Output of a DFT surrogate for materials that may not exist (not simulated directly):

crystal, space group, theory, formation energy [eV per atom]
Sr2CuNiN2, Pmmm, ML-r2SCAN meta-GGA, -0.59
Hf2Nb3Ir, Cmmm, ML-r2SCAN meta-GGA, -0.31
BaYCuO3, P21/m, ML-r2SCAN meta-GGA, -2.66
Sc3CuAs2Te2, Fdd2, ML-r2SCAN meta-GGA, -1.21
SrIr2In3, P6/mmm, ML-r²SCAN+rVV10, -0.31
Mg2PtO4, C2/m, ML-r2SCAN meta-GGA, -1.95
Sr3NbO6, P1, ML-r2SCAN meta-GGA, -2.98
ScTa24As16S16, P2/m, ML-r2SCAN meta-GGA, -0.89